Surrogate-model predictions

We ran surrogate r2SCAN+rVV10 on Re(0001) on N-ended TaN(11−21) (ε-TaN structure) (remark: this method has passed no lab check, and failed one on pairs that react) and found that its interfacial cleavage energy is 3.6 J m-2. When cubic Y2Ti2O7(110) on cubic ZnAl2S4(110) is calculated with surrogate r2SCAN+rVV10, the work of separation (WoS) is 0.8 J m-2. We ran surrogate r2SCAN+rVV10 on trigonal AgScSe2(10-10) on orthorhombic Au2O3(100) and found that its work of separation (WoS) is 2.4 J m-2. We ran surrogate r2SCAN+rVV10 on Pm-3m AuZn(100) on P63/mmc SrCuAs(0001) (remark: this method failed a lab check: work of separation) and found that its work of separation (WoS) is 1.2 J m-2.